Machine-learning estimates for real and hypothetical materials

ML-r²SCAN gives MgPdPt$_2$O$_6$ in Cmmm (remark: without LO-TO splitting) a highest phonon wavenumber at q = 0 (without LO–TO splitting) of 735 cm^-1.
ML-r²SCAN gives LiO (lithium peroxide) in Imm2 (remark: without LO-TO splitting) a highest phonon wavenumber at q = 0 (without LO–TO splitting) of 854 cm^-1.
ML-r2SCAN+rVV10 gives TbNb$_4$S$_8$ in P6$_3$/mmc (remark: without LO-TO splitting) a highest phonon wavenumber at q = 0 (without LO–TO splitting) of 421 cm^-1.
ML-HSEsol gives HgWO4 in P2/c (remark: without LO-TO splitting) a highest phonon wavenumber at q = 0 (without LO–TO splitting) of 937 cm^-1.
ML-r2SCAN+rVV10 predicts that Cs$_2$HgSe$_2$ in Pbam (remark: without LO-TO splitting) has a highest phonon wavenumber at q = 0 (without LO–TO splitting) of 257 cm^-1.
ML-r²SCAN gives Ra$_2$ScAsO$_6$ in P2$_1$/c (remark: without LO-TO splitting) a highest phonon wavenumber at q = 0 (without LO–TO splitting) of 715 cm^-1.
ML-r²SCAN gives Mg4P6N12S in Cmcm (remark: without LO-TO splitting) a highest phonon wavenumber at q = 0 (without LO–TO splitting) of 1239 cm^-1.
ML-r2SCAN0 gives Hf$_2$GeTeO$_8$ in Pm (remark: without LO-TO splitting) a highest phonon wavenumber at q = 0 (without LO–TO splitting) of 872 cm^-1.